We used a machine-learned model to estimate what the named method would give for every value below; these are not calculations or measurements. Some random noise has been added.

We report the surrogate HSE06 defect binding energy (pair and separate parts all uncharged, positive means bound) for Ti at a site normally held by Te directly beside an empty Mo lattice site in monolayer MoTe2 as 3.08 eV.
Surrogate r2SCAN puts the segregation energy (dopant energy at the best interface site minus that inside the semiconductor) for the W/Ge(110) interface with the Mn_i defect (remark: an idealized interface) at about -3.4 eV.
Surrogate r2SCAN puts the relaxed film-substrate work of separation for CoAl(110) on ε-TaN-type TaN(11-20) with S at 0.57 monolayer coverage trapped beneath the film (remark: not checked against measurements) at 0.1 J/m2.
Evaluating the binding energy for the Si-on-Te substitution and F on the Mo sublattice in adjacent positions in the monolayer MoTe2 lattice (remark: all defects neutral) with surrogate HSE06 gives 3.4 eV.
The surrogate r2SCAN functional places the work of separation after relaxation for Au(001) on MgO(001) (rock salt structure) with an amount of Cl equivalent to 2/3 ML between them (remark: not checked against measurements) at about 0.55 J/m².
For the nearest-neighbour configuration of the Cl-on-N substitution and an interstitial Ta atom in bulk hexagonal BN, surrogate HSE06 gives the binding energy (drop in energy from two distant neutral defects to one neutral pair) as 2.3 eV.
For the B_Ge substitutional defect next to an interstitial Al atom in Ge, the binding energy (cost of moving the two defects far apart, all species neutral) at the surrogate HSE06 level of theory is 1.46 eV.
Property: binding energy (cost of moving the two defects far apart, all species neutral); system: one H atom in an interstitial position as a nearest neighbour of substitutional Br on the Ge site in Ge (Fd-3m); surrogate HSE06 value: 1.5 eV.
Method: surrogate HSE06; property: pairwise binding energy; structure: a defect pair in InGaAs2 with the Ag_In substitutional defect next to a single O atom replacing As (remark: all defects neutral); value: about 0.5 eV.
The neutral-state binding energy that surrogate HSE06 assigns to a single P atom replacing S and Ti at a site normally held by Mo on neighbouring sites in MoS2 (P63/mmc) is 0.17 eV.
Checked the surrogate HSE06 binding energy for monolayer MoSe2 with the Cr-on-Mo substitution sitting right next to one W atom adsorbed on the sheet (remark: all defects neutral) and got 1.7 eV.
